Estimated by a model fitted to DFT

compound; functional; remark; result
Co₂FeAl(100)/MgSe₂(100) stack; ML-predicted r2SCAN+rVV10; this method failed a lab check: work of separation; separation work 2.13 J m-2
TaNi₃(010)/ZrIr₃(100) stack; ML-predicted r2SCAN+rVV10; -; separation work 5.24 J m-2
Pt3Sn(111) on PtSi(011) (MnP structure); ML-predicted r2SCAN+rVV10; this method has passed no lab check, and failed one on pairs that react; ideal work of separation (W_sep) 2.95 J m-2
NiGe(101)/Cr₂AlC(101̄0) stack; ML-predicted r2SCAN+rVV10; -; separation work 2.34 J m-2
Ba₂MgWO₆(110)/Si(110) stack; ML-predicted r2SCAN+rVV10; -; separation work 1.56 J m-2
P4/nmm SnO(001) on I4/mcm Ba3SiO5(110); ML-predicted r2SCAN+rVV10; -; separation work 0.53 J m-2
NdPt₂(110)/Sb(0001) stack; ML-predicted r2SCAN+rVV10; -; separation work 1.65 J m-2
NaO(101̄0)/Mg₂Si(110) stack; ML-predicted r2SCAN+rVV10; -; separation work 1.4 J m-2